ML estimates for possibly hypothetical materials (not simulated directly):

Calculations on SmRh(110) (Pm-3m) on neodymium niobate (22-1) (C2/c) with ML-r2SCAN+rVV10 with HSE06 band edges (remark: this method failed a lab check; 4f levels left out) yield an electron barrier of 1.0 eV.
Calculations on TmTl(110) (Pm-3m) on cadmium cyanamide (01-12) (R-3m) with ML-r2SCAN+rVV10 with HSE06 band edges (remark: this method failed a lab check; 4f levels left out) yield an electron barrier of 1.4 eV.